Compound  Symmetry  Method  Permittivity at 633 nm (ε2)
CaInBi4  F-43m  ML-r2SCAN+rVV10  20
Hf3NiAg2Ru3  P-62m, hexagonal  ML-r2SCAN  22
Ti2Ga3Co4Sn3  P21/m  ML-r2SCAN  22
BaPd8  I4/mmm, tetragonal  ML-r2SCAN  17
NbPtSn  F-43m, cubic  ML-r2SCAN  15
MgRhAl3  Pnma, orthorhombic  ML-r2SCAN  22
Hf4Zr8Ge6W  R3, rhombohedral  ML-r2SCAN  20
TiCuGaSi  P4/nmm, tetragonal  ML-r2SCAN  17